Approximate values: calculated results with some random noise added.

What does approximate r2SCAN+rVV10 with HSE06 band edges give for the conduction band offset (film relative to the substrate) of Cu2ZnSiS4(010) [Pmn21] on top of SrZn2As2(0001) [P-3m1]? 0.5 eV.
Approximate hybrid DFT (HSE06) | Ge on Ga's site next to Mg on Ga's site in wurtzite GaN (P63mc) | pair binding energy (> 0 is attractive) for neutral pair from neutral constituents | about 3.64 eV
The short answer is that the approximate DFT (r2SCAN) pair binding energy (> 0 is attractive) for (Si_{Sc}–V_{Sc})^{•} formed from Si_{Sc}^{•} + V_{Sc}^{×} for the (Si_{Sc}–V_{Sc}) defect complex in C-type scandium oxide (remark: the host may rearrange around Si_Sc–v_Sc(+1)) is about 0.90 eV.
Evaluating the conduction band offset (second layer relative to the first layer) for the InP0.625As0.375/Al0.25In0.75As heterojunction, pseudomorphic on In0.75Al0.25As(001) with approximate HSE06 with spin–orbit coupling gives about 0.06 eV.
Question: For Ta migration by the vacancy mechanism in W (Im-3m, bcc, on W's site, paired with a vacancy of W), what is the impurity-vacancy binding energy (positive for attraction) in approximate DFT (r2SCAN)? Answer: about 0.01 eV.
If approximate r2SCAN+rVV10 with HSE06 band edges is used for CF on WSe2 (remark: this method failed a lab check: barrier for holes), the resulting valence band offset (bottom layer relative to the top layer) is about 3.75 eV.
Approximate DFT (r2SCAN) migration energy (Em) for three-dimensional transport for phosphorus diffusing interstitially in LaAlO3 (lanthanum aluminate) (R-3c, rhombohedral, rhombohedral, net charge +5) (remark: r2SCAN's barrier changed by +0.54 eV from the smaller supercell to the larger, so it may not be converged in the cell's size): about 0.9 eV.
The short answer is that the approximate hybrid DFT (HSE06) migration barrier along [0 0 1] for vacancy-assisted diffusion of substitutional fluorine on oxygen sites in HfO2 (hafnium oxide) (Pca21, orthorhombic, polar orthorhombic, triply positive) (remark: The guest and the vacancy have formal charges of one sign, so they may repel, and be kept together only by the definition) is about 0.43 eV.
Within approximate hybrid DFT (HSE06), the E(0/-2) - E_VBM for the (Si_{Zr}–Si_{Zr}) defect complex in monoclinic zirconia (remark: some electrons of Si_Zr–Si_Zr(-2) may be the host's own) comes to about 4.19 eV.
Next is Fe migration by the interstitial mechanism in ZnO (P63mc, wurtzite, charge +3, unpaired electrons: 5) (remark: In r2SCAN a form with the displaced host atom further from the guest, or the host further rearranged, lies up to 0.3 eV below the lowest compact form), where approximate DFT (r2SCAN) puts the 3D migration energy Em (upper bound) at 1.54 eV.
For the (Al_{Si}–S_{Si}) defect complex in diamond cubic silicon, approximate hybrid DFT (HSE06) gives the pair binding energy (> 0 is attractive) for neutral pair from neutral constituents as 1.82 eV.
When the bromine interstitial defect at the interface formed by Si0.5Ge0.5 on the (001) face of germanium (1.55×10¹⁴ per cm²) (remark: the alloy is an ordered stand-in) is treated with approximate DFT (r2SCAN), the interfacial interstitial energy relative to the main interface site is about 0.01 eV.
For a system consisting of the Se-for-Ge substitution on the amorphous side of the Ti0.50(Si,Ge)0.50/Si0.5Ge0.5 junction (sample 4, site 3, local environment: 4 Ti, 2 Ge, 1 Si), the approximate r2SCAN (VASP, relaxed) ΔSBH for electrons is about -0.06 eV.
Applied to the (As_{Te}–P_{Te}) defect complex in zinc-blende cadmium telluride (F-43m, cubic) (remark: a lower state of As_Te–P_Te(+1) may be missing), approximate hybrid DFT (HSE06) gives the E_CBM - E(+1/-2) as about 1.1 eV.
Within the approximate r2SCAN+rVV10 approximation, the interface separation energy for a film of Ta2C(01-11) [P-3m1] on NaMgF3(001) [Pnma] (remark: this method failed a lab check: work of separation) takes the value 1.25 J m-2.
